Surrogate-model predictions

beta-Ga2O3, nearest-neighbour configuration of the Ni_i defect and Ta occupying one Ga site by ML-HSE06 (remark: shallow levels aren't counted) -> +3/+2 level, VBM-referenced 2.34 eV
o-HfO2 [Pca21], F_O-Fe_i pair by estimated HSE06 (remark: shallow levels aren't counted) -> ε(+3/+2) above the valence band maximum 2.46 eV
4H-SiC [P63mc], Ag on Si's site next to In on C's site by ML-HSE06 (remark: shallow levels aren't counted) -> ε(+1/0) referenced to the valence band edge 0.77 eV
monoclinic ZrO2, Ba-on-Zr substitution as a nearest neighbour of the Cl_O substitutional defect by surrogate HSE06 (remark: shallow levels aren't counted) -> position of the +3/+1 level above the VBM 0.75 eV
CuAu-I ordered InGaAs2 [P-4m2], Sb on the In site next to an As vacancy, an ordered alloy by surrogate HSE06 (remark: shallow levels aren't counted) -> transition level for +3/+1 relative to the VBM 0.3 eV
beta-Si3N4 [P63/m], As on the N sublattice and Zr on the Si sublattice side by side by ML-HSE06 (remark: shallow levels aren't counted) -> location of ε(-1/-2) above the valence band edge 4.7 eV
α-Al2O3, complex of a silver atom occupying an aluminum site and an oxygen atom at an interstitial site by ML-estimated HSE06 (remark: shallow levels aren't counted) -> thermodynamic -2/-4 level above the valence band 4.84 eV
Hf0.5Zr0.5O2 in hafnia's polar orthorhombic form, with Hf and Zr in alternate (001) planes, nearest-neighbor pair of interstitial F and Na in place of one Hf atom by ML-predicted HSE06 (remark: shallow levels aren't counted) -> transition level above valence band (-1/-2) 1.37 eV
C [Fd-3m], K interstitial in the first coordination shell of an extra Co atom between lattice sites by ML-estimated HSE06 (remark: shallow levels aren't counted) -> position of the +1/0 level above the VBM 3.58 eV
B1 MgO, nearest-neighbour configuration of the Be_Mg substitutional defect and a single Fe interstitial by surrogate HSE06 (remark: shallow levels aren't counted) -> ε(+2/+1) referenced to the valence band edge 2.96 eV
wurtzite ZnO, Li at an interstitial site directly beside C occupying one O site by surrogate HSE06 (remark: shallow levels aren't counted) -> (+3/+1) level measured from the valence band maximum 0.4 eV
bixbyite Y2O3, As on O's site next to Zn on Y's site by ML-estimated HSE06 (remark: shallow levels aren't counted) -> E(-1/-2) − E_VBM 3.3 eV
c-Si, extra Na atom between lattice sites and Bi substituting for Si side by side by surrogate HSE06 (remark: shallow levels aren't counted) -> E(+1/0) − E_VBM 0.95 eV
A-type La2O3, iodine atom occupying an oxygen site beside fluorine replacing an oxygen atom by estimated HSE06 (remark: shallow levels aren't counted) -> thermodynamic charge transition level (+2/0) from the valence band 4.46 eV
α-GaN, Nb occupying one Ga site with one Li atom in place of a host Ga atom as its nearest neighbour by ML-HSE06 (remark: shallow levels aren't counted) -> position of the +1/0 level above the VBM 0.36 eV
InGaZnO4 [P2/m], complex of N on the O site and Sb substituting for Ga, an ordered alloy by ML-estimated HSE06 (remark: shallow levels aren't counted) -> transition level above valence band (+2/+1) 0.76 eV
zinc-blende SiGe [F-43m], In on Ge's site next to a vacancy of Ge, an ordered alloy by ML-HSE06 (remark: shallow levels aren't counted) -> 0/-1 thermodynamic level (from VBM) 0.18 eV
zinc-blende GaP [F-43m], Be replacing Ga next to a vanadium interstitial defect by ML-estimated HSE (remark: shallow levels aren't counted) -> (+/0) donor level above the valence band 1.06 eV